crystal & space group & system & method & result \\
\hline
La$_{4}$LiO$_{7}$ & C2/m & neutral O vacancy (V$_{O}$), oxygen-rich environment & ML-r²SCAN & formation energy 0.2 eV \\
Hf$_{2}$MoCu & Fm-3m & - & ML-r²SCAN & formation energy -0.1 eV per atom \\